Approximate values from a learned model for possibly hypothetical materials

Task: estimate the ML-r²SCAN result for the (001) surface of ordered SnAs0.75P0.25 [No. 123].
Answer: vacuum work function 4.42 eV

Task: estimate the ML-r²SCAN result for amorphous Sb-Te-Ge-As (27 at.% Te, 10 at.% Ge and 3 at.% As, balance Sb) (remark: a learned potential made the glass).
Answer: static relative permittivity ε_r 41.8

Task: estimate the ML-HSE06 result for the (101) surface of RbBa2Cr2F11 [No. 139] (from the bulk band edges).
Answer: valence band maximum below the vacuum level 6.91 eV

Task: estimate the ML model of a dielectric-dependent hybrid+SOC result for the BaZr0.5Ti0.5O3/K0.5Na0.5NbO3 heterojunction, (001) orientation, at the in-plane lattice constant of La0.5Y0.5ScO3 (remark: this method failed a lab check).
Answer: electron barrier from BaZr0.5Ti0.5O3 into K0.5Na0.5NbO3 -1.02 eV